Properties predicted by machine learning for real and hypothetical materials (not simulated directly):

Within ML-r2SCAN, SeF7B(101) (Pnma) is found to have an ionization energy of 9.41 eV.

Within ML-r2SCAN+rVV10, a-S52Ga27Si21 (remark: a learned potential made the glass) is found to have a material density of 2.94 g/cc.

Within ML-r2SCAN with HSE06 band edges, the Va_Sc defect in AlScMnS4 (Imma) (remark: further charges may be stable) is found to have a (-/0) acceptor level above the valence band of 0.40 eV.

Cu3B3W2Se5S5 (Cc) was studied in ML-r2SCAN (remark: without LO-TO splitting), where its ω_max(Γ) equals 744 1/cm.

Within ML-r2SCAN, FeGa4AlDy4 (C2/m) (remark: 4f levels left out) is found to have an estimated electronic band gap of 0.00 eV.

Cmcm KCuO2(010) grown on P2_12_12_1 BaSiO3(001) was studied in ML-r2SCAN+rVV10 with HSE06 band edges, where its valence band step from BaSiO3 to KCuO2 equals 0.70 eV.

Within ML-G0W0 with spin-orbit coupling, SbCaTe3 (C2/m) is found to have an estimated electronic band gap of 0.73 eV.

UAsTe (P4/nmm) was studied in ML-HSE06, where its estimated electronic band gap equals 0.00 eV.

Be5Te4S (I-4m2) was studied in ML-r2SCAN+rVV10, where its estimated electronic band gap equals 2.16 eV.

the interface of In0.5625Al0.0625Ga0.375P with In0.3125Al0.6875Sb, (001) orientation, at the in-plane lattice constant of GaSb was studied in ML-HSE06+SOC (remark: this method failed a lab check), where its valence band step from In0.3125Al0.6875Sb to In0.5625Al0.0625Ga0.375P equals -0.53 eV.

a-Si64C20Ti10Se6 (mass density 2.235 g cm⁻³) was studied in ML-r2SCAN+rVV10 (remark: a learned potential made the glass), where its Young's modulus E equals 117 GPa.

AlCr2V3 (P4/mmm) was studied in ML-r2SCAN, where its Drude plasma frequency equals 2.60 eV.

Within ML-r2SCAN, TiSnO4 (C2/c) is found to have an electronic contribution to the dielectric constant of 5.25.

amorphous Ge24Se43Te33 was studied in ML-r2SCAN (remark: a learned potential made the glass), where its static dielectric constant equals 13.3.

Within ML-r2SCAN+rVV10 with HSE06 band edges, Fm-3m Na2S(111) on C2/c Ta2O5(110) is found to have a valence band step from Ta2O5 to Na2S of 1.07 eV.

TaBa2TlO6 (Fm-3m) was studied in ML-r2SCAN, where its elastic shear modulus equals 68 GPa.